Machine-learning estimates, not calculations

{"compound": "P63/mcm Ti5Si3(10-11) on R-3m Bi2Te2S(0001)", "method": "ML-predicted r²SCAN+rVV10", "remark": "this method failed a lab check: work of separation", "work of separation [J/m²]": 1.7}
{"compound": "ThNi2 (10-10) on top of Nb3Pt (110)", "method": "ML-predicted r²SCAN+rVV10", "work of separation [J/m²]": 5.07}
{"compound": "LiCl (100) on top of BaNiF6 (10-10)", "method": "ML-predicted r²SCAN+rVV10", "work of separation [J/m²]": 0.32}
{"compound": "Ca2PI (10-14) on top of ScPtSb (110)", "method": "ML-predicted r²SCAN+rVV10", "work of separation [J/m²]": 0.85}
{"compound": "PdS2 (001) on top of cubic C (100)", "method": "ML-predicted r²SCAN+rVV10", "work of separation [J/m²]": 2.5}
{"compound": "P4/nmm CaHI(001) on Fd-3m Ge(100)", "method": "ML-predicted r²SCAN+rVV10", "work of separation [J/m²]": 0.32}
{"compound": "NdSe (100) on top of TiW (100) [bcc (100)]", "method": "ML-predicted r²SCAN+rVV10", "work of separation [J/m²]": 1.93}
{"compound": "Pt (111)/BaF2 (110)", "method": "ML-predicted r²SCAN+rVV10", "remark": "this method failed a lab check: a work of adhesion's change between two substrates", "work of separation [J/m²]": 0.49}
{"compound": "Ta (110)/Nb2O5 (110)", "method": "ML-predicted r²SCAN+rVV10", "remark": "this method failed a lab check: a work of adhesion's change between two substrates", "work of separation [J/m²]": 2.54}
{"compound": "Pm-3m HoTl(110) on I4/mcm Cr5B3(001)", "method": "ML-predicted r²SCAN+rVV10", "work of separation [J/m²]": 3.59}
{"compound": "TaGe2 (10-10) on top of Cu (100)", "method": "ML-predicted r²SCAN+rVV10", "work of separation [J/m²]": 2.73}
{"compound": "P63/mmc Ru(0001) on Pm-3m SrTl(110)", "method": "ML-predicted r²SCAN+rVV10", "work of separation [J/m²]": 2.55}
{"compound": "FeAl3Si2 (001) on top of SrHBr (001)", "method": "ML-predicted r²SCAN+rVV10", "remark": "this method failed a lab check: work of separation", "work of separation [J/m²]": 0.32}
{"compound": "Pnma TiB(001) on Pm-3m LaPd3(100)", "method": "ML-predicted r²SCAN+rVV10", "work of separation [J/m²]": 4.64}
{"compound": "Fm-3m HoN(100) on R-3c NdAlO3(01-12)", "method": "ML-predicted r²SCAN+rVV10", "work of separation [J/m²]": 1.22}
{"compound": "hexagonal YSi2 (10-10) on top of WSe2 (0001)", "method": "ML-predicted r²SCAN+rVV10", "remark": "this method failed a lab check: work of separation", "work of separation [J/m²]": 0.33}
{"compound": "Cu (111) on top of LaRh (010)", "method": "ML-predicted r²SCAN+rVV10", "work of separation [J/m²]": 2.26}
{"compound": "PdCoO2 (01-15) on top of Sn (100)", "method": "ML-predicted r²SCAN+rVV10", "work of separation [J/m²]": 2.58}
{"compound": "SrMoO4 (001) on top of AgLaOS (001)", "method": "ML-predicted r²SCAN+rVV10", "work of separation [J/m²]": 0.57}
{"compound": "WP2 (021) on top of NdTe (100)", "method": "ML-predicted r²SCAN+rVV10", "work of separation [J/m²]": 1.71}
{"compound": "Ti3AlN (100) on top of Sb2Se3 (101)", "method": "ML-predicted r²SCAN+rVV10", "remark": "this method failed a lab check: work of separation", "work of separation [J/m²]": 1.57}
{"compound": "YbPd (111) on top of CuAl2 (110)", "method": "ML-predicted r²SCAN+rVV10", "work of separation [J/m²]": 3.4}
{"compound": "PdSi (101) on top of Cu2MgSiSe4 (010)", "method": "ML-predicted r²SCAN+rVV10", "remark": "this method failed a lab check: work of separation", "work of separation [J/m²]": 1.01}
{"compound": "MgCu2 (110) on top of NaHF2 (01-12)", "method": "ML-predicted r²SCAN+rVV10", "remark": "this method failed a lab check: work of separation", "work of separation [J/m²]": 0.58}
{"compound": "Fe3Si (100) on top of ZrW2 (100)", "method": "ML-predicted r²SCAN+rVV10", "work of separation [J/m²]": 5.45}
{"compound": "TaB (001) on top of Y3Ge5 (010)", "method": "ML-predicted r²SCAN+rVV10", "work of separation [J/m²]": 2.69}
{"compound": "NiSb2 (010) on top of TiRe (110)", "method": "ML-predicted r²SCAN+rVV10", "work of separation [J/m²]": 2.69}
{"compound": "CsN3 (100) on top of hexagonal ZnS (10-10) [4H polytype]", "method": "ML-predicted r²SCAN+rVV10", "work of separation [J/m²]": 0.5}
{"compound": "Zn2SnO4 (101) [spinel (111)] on top of BaCO3 (001)", "method": "ML-predicted r²SCAN+rVV10", "work of separation [J/m²]": 1.39}
{"compound": "K (111) on top of t-HfO2 (101)", "method": "ML-predicted r²SCAN+rVV10", "remark": "this method failed a lab check: work of separation", "work of separation [J/m²]": 0.78}
{"compound": "NbRh3 (100) on top of Pd3Sn (100)", "method": "ML-predicted r²SCAN+rVV10", "work of separation [J/m²]": 5.41}
{"compound": "MoSi2 (101) on top of BaBr2 (101)", "method": "ML-predicted r²SCAN+rVV10", "remark": "this method failed a lab check: work of separation", "work of separation [J/m²]": 0.5}